Surrogate-model predictions

{"compound": "LaSeF(10-12) (P63/mmc) deposited on SrAgP(10-12) (P63/mmc)", "method": "ML-predicted r2SCAN+rVV10", "ideal work of separation [J m-2]": 1.4}
{"compound": "P42/mnm IrO2(101) on P63mc CdSe(10-10)", "method": "ML-predicted r2SCAN+rVV10", "remark": "this method failed a lab check: work of separation", "ideal work of separation [J m-2]": 0.9}
{"compound": "I41md TaAs(001) on Fm-3m KBr(100)", "method": "ML-predicted r2SCAN+rVV10", "remark": "this method failed a lab check: work of separation", "ideal work of separation [J m-2]": 0.3}
{"compound": "Pm-3m ScPt3(100) on Fm-3m AgBr(100)", "method": "ML-predicted r2SCAN+rVV10", "remark": "this method failed a lab check: work of separation", "ideal work of separation [J m-2]": 1.6}
{"compound": "GaAs(110) (F-43m) deposited on Rb2Se(111) (Fm-3m)", "method": "ML-predicted r2SCAN+rVV10", "ideal work of separation [J m-2]": 0.2}
{"compound": "Ti(0001)/W-ended W2B(001) interface", "method": "ML-predicted r2SCAN+rVV10", "remark": "this method has passed no lab check, and failed one on pairs that react", "ideal work of separation [J m-2]": 5.6}
{"compound": "Cmcm HfTe5(021) on P6/mmm TiB2(0001)", "method": "ML-predicted r2SCAN+rVV10", "ideal work of separation [J m-2]": 3.3}
{"compound": "AuZn(100) (Pm-3m) deposited on ZnGeP2(110) (I-42d)", "method": "ML-predicted r2SCAN+rVV10", "remark": "this method failed a lab check: work of separation", "ideal work of separation [J m-2]": 1.7}
{"compound": "Co(0001) (P63/mmc) deposited on MoTe2(001) (P21/m)", "method": "ML-predicted r2SCAN+rVV10", "ideal work of separation [J m-2]": 1.3}
{"compound": "Mo3Al2C(100) (P4132) deposited on BaBr2(100) (Pnma)", "method": "ML-predicted r2SCAN+rVV10", "remark": "this method failed a lab check: work of separation", "ideal work of separation [J m-2]": 0.8}
{"compound": "Pm-3m PdCu3(110) on Pm-3m KZnF3(110)", "method": "ML-predicted r2SCAN+rVV10", "remark": "this method failed a lab check: work of separation", "ideal work of separation [J m-2]": 0.7}
{"compound": "Pm-3m ScPt3(111) on Fm-3m Co2MnAl(100)", "method": "ML-predicted r2SCAN+rVV10", "ideal work of separation [J m-2]": 4.3}
{"compound": "Cu3Al(100) (Pmmn) deposited on SrHg(110) (Pm-3m)", "method": "ML-predicted r2SCAN+rVV10", "ideal work of separation [J m-2]": 1.9}
{"compound": "Cr(110) on Ga2O3(11−20) (corundum structure)", "method": "ML-predicted r2SCAN+rVV10", "remark": "this method failed a lab check: a work of adhesion's change between two substrates", "ideal work of separation [J m-2]": 2.8}
{"compound": "Pt3Si(10-1) (C2/m) deposited on Ag(111) (Fm-3m)", "method": "ML-predicted r2SCAN+rVV10", "ideal work of separation [J m-2]": 2.3}
{"compound": "Fm-3m ZrN(100) on Fmmm Rb2P3(001)", "method": "ML-predicted r2SCAN+rVV10", "remark": "this method failed a lab check: work of separation", "ideal work of separation [J m-2]": 0.3}
{"compound": "CoS2(100) (Pa-3) deposited on Bi2Se3O10(100) (C2/c)", "method": "ML-predicted r2SCAN+rVV10", "remark": "this method failed a lab check: work of separation", "ideal work of separation [J m-2]": 0.3}
{"compound": "P63mc InN(0001)A on P-3m1 Ge2As2Te5(0001)", "method": "ML-predicted r2SCAN+rVV10", "ideal work of separation [J m-2]": 1.1}
{"compound": "Os(10-10) (P63/mmc) deposited on LaInO3(100) (Pnma)", "method": "ML-predicted r2SCAN+rVV10", "remark": "this method failed a lab check: work of separation", "ideal work of separation [J m-2]": 2.5}
{"compound": "I-42d CaGeN2(100) on I4/mmm BaO2(110)", "method": "ML-predicted r2SCAN+rVV10", "ideal work of separation [J m-2]": 1.2}
{"compound": "SrTiN2(001) (P4/nmm) deposited on CaZn2P2(10-11) (P-3m1)", "method": "ML-predicted r2SCAN+rVV10", "ideal work of separation [J m-2]": 1.1}
{"compound": "NdCd(110) (Pm-3m) deposited on Ag(111) (Fm-3m)", "method": "ML-predicted r2SCAN+rVV10", "ideal work of separation [J m-2]": 2}
{"compound": "LiNbO2(0001) (P63/mmc) deposited on NiTiO3(0001) (R-3)", "method": "ML-predicted r2SCAN+rVV10", "ideal work of separation [J m-2]": 2.2}
{"compound": "NdTe(100) (Fm-3m) deposited on HfSi2(010) (Cmcm)", "method": "ML-predicted r2SCAN+rVV10", "ideal work of separation [J m-2]": 1.9}
{"compound": "Hf3AlN(001) (Cmcm) deposited on SrS(100) (Fm-3m)", "method": "ML-predicted r2SCAN+rVV10", "remark": "this method failed a lab check: work of separation", "ideal work of separation [J m-2]": 1}
{"compound": "Fd-3m MgRh2O4(100) on F-43m InAs(100)", "method": "ML-predicted r2SCAN+rVV10", "ideal work of separation [J m-2]": 2.9}
{"compound": "Im-3m Nb(111) on P63/mmc PdTe(10-10)", "method": "ML-predicted r2SCAN+rVV10", "ideal work of separation [J m-2]": 3.2}
{"compound": "IrO2(101) (P42/mnm) deposited on Nb2GaC(0001) (P63/mmc)", "method": "ML-predicted r2SCAN+rVV10", "ideal work of separation [J m-2]": 5.7}
{"compound": "MgPd(111) (Pm-3m) deposited on Nb(100) (Im-3m)", "method": "ML-predicted r2SCAN+rVV10", "ideal work of separation [J m-2]": 3.5}
{"compound": "I-42d CuBSe2(110) on I41/amd CaCrO4(101)", "method": "ML-predicted r2SCAN+rVV10", "ideal work of separation [J m-2]": 0.8}
{"compound": "I4/mmm Y2BiO2(101) on P63/mcm Sc5Ge3(0001)", "method": "ML-predicted r2SCAN+rVV10", "ideal work of separation [J m-2]": 2.2}
{"compound": "FeCo(110) (Pm-3m) deposited on Ta2C(10-10) (P-3m1)", "method": "ML-predicted r2SCAN+rVV10", "ideal work of separation [J m-2]": 5.2}